Machine-learning estimates, not calculations

At the estimated HSE06 level, Mg in place of one Al atom paired with interstitial Cu in θ-Al2O3 shows a binding energy of the +1 complex of 1.4 eV. According to estimated HSE06, interstitial F beside an As atom occupying an O site in α-quartz SiO2 (remark: shallow levels aren't counted) has a location of ε(+1/0) above the valence band edge of 2.78 eV. According to ML-HSE06, Be on interstitial sites carrying total charge +2 in GeO2 (rutile) has a hopping barrier for long-range diffusion of 0.63 eV. At the surrogate HSE06 level, the Al_Si-Fe_C pair in 4H-SiC (P63mc) shows a binding energy when E_F lies at the valence band's top of 1.35 eV. At the ML-estimated r2SCAN level, Ga(i) carrying total charge +3 in zinc-blende ZnSe shows a migration energy of 1.23 eV. According to surrogate HSE06, a complex of titanium at a hafnium site and a Ni_i interstitial in m-HfO2 (remark: shallow levels aren't counted) has a +3/+2 charge-state transition energy above the VBM of 1.04 eV. According to ML-r2SCAN, Pt-site O with an adjacent Pt vacancy in Pt (Fm-3m) (fcc) has an energy barrier for diffusion (excluding formation) of 0.92 eV. At the ML-estimated r2SCAN level, Ti(i) in the +4 charge state in wurtzite ZnO shows a migration barrier of 1.55 eV. At the ML-r2SCAN level, the interstitial N atom with charge -1 in zinc-blende GaP shows a kinetic barrier to long-range diffusion of 1.45 eV. According to estimated r2SCAN, Ti-site Mn with an adjacent Ti vacancy in hcp Ti has a rate-limiting migration barrier of 0.69 eV. At the ML-predicted HSE06 level, Na on Mg's site next to Sn on Mg's site in rock-salt MgO shows a fixed-charge binding energy (q = -1) of 0.1 eV. At the ML-r2SCAN level, mobile interstitial Ga carrying total charge 0 in Si2N2O (orthorhombic) shows an activation energy for migration of 0.68 eV. According to estimated HSE06, As at a site normally held by N next to Zn occupying one Al site in wurtzite AlN has a stabilization energy of the pair in As_N(+3) + Zn_Al(+1) → As_N–Zn_Al(+4) of 2.72 eV. According to ML-HSE06, the Te_O-V_Ce complex in ceria (CeO2) (Fm-3m) has a reaction energy gain for Te_O(+6) + v_Ce(0) → Te_O–v_Ce(+6) of 5.47 eV. At the ML-estimated HSE06 level, substitutional Sc on the Ga site as a nearest neighbour of Fe on the Ga sublattice in beta-Ga2O3 shows a binding energy (positive if they attract) (Fermi level at mid-gap) of 0.03 eV. At the estimated HSE06 level, substitutional Hf on the Al sublattice next to a Li_i interstitial in zinc-blende AlAs shows an equilibrium binding energy at the conduction band's bottom of 0.32 eV. At the ML-predicted HSE06 level, the Ag_Zr-Mg_Zr complex in monoclinic ZrO2 shows a pair binding energy for a Fermi level at the conduction band's bottom of -0.83 eV. At the ML-predicted HSE06 level, Mg substituting for Si next to a single C atom replacing Hf in hafnon (HfSiO4) shows a complex binding energy, C_Hf(-4) + Mg_Si(-2) → C_Hf–Mg_Si(-6) of -1.68 eV. At the surrogate HSE06 hybrid DFT level, the vanadium interstitial next to gallium at the scandium position in cubic scandium oxide (No. 206) (remark: shallow levels aren't counted) shows a double donor level (2+/+) above Ev of 3.44 eV. According to surrogate r2SCAN, diffusing Cr interstitials in the +3 charge state in zinc-blende InP has a kinetic barrier to long-range diffusion of 1.54 eV. At the ML-predicted HSE06 level, the Pd_C-V_C pair in diamond (remark: shallow levels aren't counted) shows a transition level above valence band (0/-1) of 2.08 eV. According to estimated HSE06, a nearest-neighbor pair of S at a N site and O at a N site in beta-Si3N4 (P63/m) has a binding energy (positive if they attract) (between neutral defects) of 2.18 eV. According to ML-estimated HSE06, Ga on S's site next to interstitial Mn in molybdenite (MoS2) (P63/mmc) has a binding energy in the neutral charge state of 1.65 eV. According to estimated HSE06, the Ca_In-F_O pair in bixbyite In2O3 has a binding energy with the Fermi level at the host's own trapped hole's level of 0.21 eV.